Learned estimates of DFT results for known or invented materials.

We ran ML-r2SCAN on Sn4SbAsSe2 [P2/m] and found that its ρ_0λ product is 13.8 ×10⁻¹⁶ Ω m².

When the Pd-Ga-Al compound Pd4GaAl3 [R-3m] is calculated with ML-r2SCAN, the ρ_0λ product is 8.8 ×10⁻¹⁶ Ω m².

We ran ML-r2SCAN on the Ti-Pt-Zn compound Ti2PtZn2 [P4mm] and found that its ρ_0λ product is 19.7 ×10⁻¹⁶ Ω m².

When PdPtSb2 (palladium platinum antimonide) [P-3m1] is calculated with ML-r2SCAN, the ρ_0λ product is 10.9 ×10⁻¹⁶ Ω m².

We ran ML-r2SCAN on Mo2Cu3Si (molybdenum copper silicide) [P6_3/mmc] and found that its ρ_0λ product is 15.7 ×10⁻¹⁶ Ω m².

We ran ML-r2SCAN on La2FeNiSi4 [Amm2] and found that its ρ_0λ product is 34.9 ×10⁻¹⁶ Ω m².

When Zr4Cu3P8 [P-4m2] is calculated with ML-r2SCAN, the ρ_0λ product is 21.5 ×10⁻¹⁶ Ω m².

When the Sc-Sr-Ti compound ScSr2Ti2 [I4/mmm] is calculated with ML-r2SCAN, the ρ_0λ product is 42.9 ×10⁻¹⁶ Ω m².

When the Mo-Os-Cu compound Mo3OsCu [Cmcm] is calculated with ML-r2SCAN, the ρ_0λ product is 11.8 ×10⁻¹⁶ Ω m².

When Sr2Mg4AgBi3 [P-4m2] is calculated with ML-r²SCAN+rVV10, the ρ_0λ product is 44.5 ×10⁻¹⁶ Ω m².

We ran ML-r2SCAN on Pt7GaSi2 (platinum gallium silicide) [I4/mmm] and found that its ρ_0λ product is 17.0 ×10⁻¹⁶ Ω m².

We ran ML-r2SCAN on the Ni-Ir-Pt compound NiIr2Pt5 [I4/mmm] and found that its ρ_0λ product is 7.6 ×10⁻¹⁶ Ω m².

When AgSnP2 (silver tin phosphide) [C2/m] is calculated with ML-r2SCAN, the ρ_0λ product is 21.3 ×10⁻¹⁶ Ω m².

When the Ba-Pd-Sn compound BaPd3Sn [Imma] is calculated with ML-r²SCAN+rVV10, the ρ_0λ product is 22.4 ×10⁻¹⁶ Ω m².

We ran ML-r2SCAN on the Ca-Ir-Au-Ga compound Ca2IrAu3Ga4 [P-4m2] and found that its ρ_0λ product is 15.6 ×10⁻¹⁶ Ω m².

We ran ML-r2SCAN on the Mn-Ag-In compound Mn2Ag3In [Cmmm] and found that its ρ_0λ product is 15.5 ×10⁻¹⁶ Ω m².

When ZrMg11In [C2/m] is calculated with ML-r2SCAN, the ρ_0λ product is 21.6 ×10⁻¹⁶ Ω m².

When the Sc-Mg-Ir-Al compound Sc2Mg2IrAl6 [P4/mmm] is calculated with ML-r2SCAN, the ρ_0λ product is 18.4 ×10⁻¹⁶ Ω m².

When Pd16Ni4Ga9In3Y8 [Cmme] is calculated with ML-r2SCAN, the ρ_0λ product is 19.2 ×10⁻¹⁶ Ω m².

We ran ML-r2SCAN on MnEu2SbO6 [P21/c] and found that its ρ_0λ product is 78 ×10⁻¹⁶ Ω m².

We ran ML-r2SCAN on the Al-Au-Ag compound AlAu6Ag [Amm2] and found that its ρ_0λ product is 11.3 ×10⁻¹⁶ Ω m².

We ran ML-r2SCAN on Ag3Pt [Pnma] and found that its ρ_0λ product is 12.6 ×10⁻¹⁶ Ω m².

We ran ML-r2SCAN on La3FeCo [C2/m] and found that its ρ_0λ product is 32.7 ×10⁻¹⁶ Ω m².

We ran ML-r²SCAN+rVV10 on Sr6Sb2ON [Fm-3m] and found that its ρ_0λ product is 36.6 ×10⁻¹⁶ Ω m².

When Te2Pt3SeGa4 [P-4m2] is calculated with ML-r2SCAN, the ρ_0λ product is 32.3 ×10⁻¹⁶ Ω m².

We ran ML-r2SCAN on Y4SiAs2S [P2/m] and found that its ρ_0λ product is 67 ×10⁻¹⁶ Ω m².

When LiAg2 [I4/mmm] is calculated with ML-r2SCAN, the ρ_0λ product is 10.2 ×10⁻¹⁶ Ω m².

We ran ML-r2SCAN on TmTa5N6 (thulium tantalum nitride) [C2/m] and found that its ρ_0λ product is 9.0 ×10⁻¹⁶ Ω m².

When cobalt diselenide (CoSe2) [Im-3m] is calculated with ML-r²SCAN+rVV10, the ρ_0λ product is 17.7 ×10⁻¹⁶ Ω m².

When the La-Cu-Rh compound La2CuRh3 [P6_3/mmc] is calculated with ML-r2SCAN, the ρ_0λ product is 21.6 ×10⁻¹⁶ Ω m².

When ReIrB [Pnma] is calculated with ML-r2SCAN, the ρ_0λ product is 13.0 ×10⁻¹⁶ Ω m².

When Y3Co4Zn4 [Immm] is calculated with ML-r2SCAN, the ρ_0λ product is 22.1 ×10⁻¹⁶ Ω m².